Throughout this document, values are a machine-learned model's estimates of what the named functional would produce, not calculations or measurements. Some random noise has been added.

For the binding energy of the complex for neutral pair from neutral constituents (isolated defects minus complex) for Ga on B's site next to interstitial Ru in cubic BAs (F-43m), the ML-HSE06 value is 0.8 eV.
If you need the neutral-pair binding energy for an extra chlorine atom on the monolayer in the first coordination shell of substitutional cobalt on the Mo site in 1L MoS2, ML-HSE06 gives 1.7 eV.
If ML-HSE06 is used for a Bi substitutional on Cd paired with a Sb substitutional on Te in CdTe, the resulting binding energy (positive if they attract) (between neutral defects) is about 1.9 eV.
For a missing Te atom complexed with Cd-site Co in zinc-blende cadmium(II) telluride (F-43m, #216), the Eb (neutral pair from neutral constituents, positive if bound) expected from ML-HSE06 is 0.62 eV.
With ML-HSE06, the association energy (> 0 is attractive) for neutral pair from neutral constituents for the bromine–magnesium complex (Br_O–Mg_Al) in rhombohedral perovskite LAO is about 5.0 eV.
The ML-HSE06 number for the binding energy (positive if they attract) (between neutral defects) of Na at an interstitial site next to Ta at an interstitial site (Na_i–Ta_i) in antiferrodistortive SrTiO3 is 0.9 eV.
For the binding energy (neutral defects, energy cost of separating the pair) of the (Pt_{i} + Be_{Zn}) complex in zinc-blende ZnS, ML-HSE06 yields 1.74 eV.
The ML-HSE06 value of the pair binding energy for neutral defects (energy cost of separating the pair) for P on O's site next to P on O's site in wurtzite BeO (P63mc) is about 3.3 eV.
